Machine-learning estimates, not calculations

* cubic VRh₃(100) on a tetragonal FeGa₃(001) substrate: estimated r²SCAN+rVV10 (remark: this method failed a lab check: work of separation) W_sep 3.96 J/m2
* I4/mmm Pt2Si(101) on Cmcm ZrTe5(010): estimated r²SCAN+rVV10 W_sep 0.89 J/m2
* monoclinic Co₂Al₉(101) on a monoclinic TaSe₃(10-1) substrate: estimated r²SCAN+rVV10 W_sep 0.88 J/m2
* P63/mmc Cd(0001) on I-4 Ni3P(100): estimated r²SCAN+rVV10 W_sep 1.94 J/m2
* monoclinic Cu₆Sn₅(100) on a hexagonal Pt₂Ge(10-10) substrate: estimated r²SCAN+rVV10 W_sep 2.54 J/m2
* cubic Be₂C(111) on a hexagonal CdS(0001)A substrate: estimated r²SCAN+rVV10 W_sep 0.6 J/m2
* cubic Cs₂TeCl₆(110) on a cubic BN(100) substrate: estimated r²SCAN+rVV10 W_sep 0.29 J/m2
* cubic Cu(100) on a tetragonal CuBS₂(101) substrate: estimated r²SCAN+rVV10 (remark: this method failed a lab check: work of separation) W_sep 1.87 J/m2
* Fm-3m Pt(100) on Cmcm YGe(010): estimated r²SCAN+rVV10 W_sep 4.09 J/m2
* hexagonal Sc₅Ge₃(10-11) on a hexagonal Be(0001) substrate: estimated r²SCAN+rVV10 W_sep 2.3 J/m2
* hexagonal Co(10-11) on an orthorhombic Ge₂ON₂(010) substrate: estimated r²SCAN+rVV10 (remark: this method failed a lab check: work of separation) W_sep 2.62 J/m2
* tetragonal Nb₅Se₄(100) on a cubic Ge(111) substrate: estimated r²SCAN+rVV10 (remark: this method failed a lab check: work of separation) W_sep 0.87 J/m2
* orthorhombic PdGe(101) on a cubic ZnCr₂O₄(110) substrate: estimated r²SCAN+rVV10 (remark: this method failed a lab check: work of separation) W_sep 1.57 J/m2
* orthorhombic Cu₃Al(021) on a cubic NdS(100) substrate: estimated r²SCAN+rVV10 W_sep 1.74 J/m2
* cubic AlP(110) on a rhombohedral Bi₂Te₂Se(0001) substrate: estimated r²SCAN+rVV10 W_sep 0.29 J/m2
* hexagonal Sm(0001) on a hexagonal Y₅Ge₃(10-10) substrate: estimated r²SCAN+rVV10 W_sep 2.27 J/m2
* cubic ErNiSb(110) on a cubic PbTe(110) substrate: estimated r²SCAN+rVV10 W_sep 1.67 J/m2
* tetragonal LaCuOS(001) on a tetragonal ZnAl₂Te₄(100) substrate: estimated r²SCAN+rVV10 W_sep 0.48 J/m2
* tetragonal CoGa₃(100) on a hexagonal MoC(10-10) substrate: estimated r²SCAN+rVV10 W_sep 3.15 J/m2
* cubic V₃Sn(100) on a tetragonal Cu₂ZnSnS₄(100) substrate: estimated r²SCAN+rVV10 (remark: this method failed a lab check: work of separation) W_sep 2.62 J/m2
* Al(001)/BaF₂(111): estimated r²SCAN+rVV10 (remark: this method failed a lab check: a work of adhesion's change between two substrates) W_sep 0.49 J/m2
* tetragonal YSi₂(101) on a trigonal BaMg₂Sb₂(10-11) substrate: estimated r²SCAN+rVV10 (remark: this method failed a lab check: work of separation) W_sep 0.97 J/m2
* tetragonal Zr₃Te(110) on a cubic BaO(100) substrate: estimated r²SCAN+rVV10 (remark: this method failed a lab check: work of separation) W_sep 1.73 J/m2
* La(001) on RuB2(210) (ruthenium diboride structure): estimated r²SCAN+rVV10 (remark: this method has passed no lab check, and failed one on pairs that react) W_sep 3.07 J/m2